K2SnTeSe2 (#36), (100) slab, from the bulk band edges | ML-r2SCAN+rVV10 | ionization energy 4.71 eV
Cd (0001) bonded to orthorhombic perovskite-type NaTaO3 (120) | ML-r2SCAN+rVV10 with HSE06 band edges | electron barrier -0.10 eV
amorphous Ge23Sb3Te3Ga71 | ML-r2SCAN+rVV10 (remark: a learned potential made the glass) | formation energy 0.14 eV/atom
melt-quenched amorphous Ti–H (68 at.% Ti and 32 at.% H, density 2.084 g/cm³) | ML-r2SCAN+rVV10 (remark: a learned potential made the glass) | formation energy -0.18 eV/atom
K4Y3BiO8 (#166) | ML-r2SCAN and HSE06 | static permittivity 18.8
Sr4PtBi2 (I-42d) | ML-HSE06 hybrid DFT | estimated band gap 0.89 eV
Mo2N/In2AsP (110) Schottky junction | ML-r2SCAN with HSE06 band edges (remark: this method failed a lab check) | electron barrier -0.13 eV
Sr3Ir7Zn2 (#166) | ML-r2SCAN meta-GGA | shear modulus 60 GPa
CsZnF6 (C2/m) | ML-r2SCAN meta-GGA | hole mass 4.2 m_e
BaSn5O11 (#2) | ML-r2SCAN and HSE06 | electronic permittivity 3.54
CoSi2 (110)/1L-BiOCl junction | ML-r2SCAN+rVV10 with HSE06 band edges (remark: this method failed a lab check) | electron barrier -0.02 eV
melt-quenched amorphous Si-B-Ba-O-N (cation ratio Si:B:Ba = 73:16:11, N/(N+O) = 0.16) | ML-r2SCAN meta-GGA (remark: a learned potential made the glass) | static dielectric constant 5.76
AlZr5N4 (#12), (11-1) slab | ML-r2SCAN meta-GGA | surface energy 1.88 J/m2
Hf5Ge3 on BP(001) | ML-r2SCAN meta-GGA | interface energy 1.06 J/m²
Fm-3m CeO2(111) on F-43m InAs(111)A | ML-r2SCAN+rVV10 (remark: this method failed a lab check) | work of separation 0.84 J/m²
Rh4Pt2Sn (#189) | ML-r2SCAN meta-GGA | plasma frequency 3.67 eV